Approximate values from a learned model for real and hypothetical materials (not simulated directly).

[ML-r2SCAN+U+rVV10 shifted to the HSE06 gap] RbLi2Tl3Cr2Br12 (space group P-1): refractive index at 589 nm (along c) = 2.12
[ML-r2SCAN shifted to the HSE06 gap] SrAc2GeN4 (space group Cmcm): refractive index at 589 nm (along c) = 2.72
[ML-r2SCAN shifted to the HSE06 gap] BaEuCu2Se2F2 (space group P4mm): refractive index at 589 nm (along c) = 2.32
[ML-r2SCAN shifted to the HSE06 gap] SrCu3Si6Ni3S4O15 (space group P-1): refractive index at 589 nm (along c) = 1.92